Machine-learning estimates, not calculations

- Cu2O [Pn-3m], N on O's site next to interstitial C: ML-HSE06 binding energy of the complex (E_F at the CBM, energy released on pairing) -0.06 eV
- rhombohedral LaAlO3 [R-3c], As on O's site next to Mg on La's site: surrogate HSE06 binding energy of the complex (As_O⁻ + Mg_La⁻ -> (As_O-Mg_La)²⁻, energy released on pairing) 0.5 eV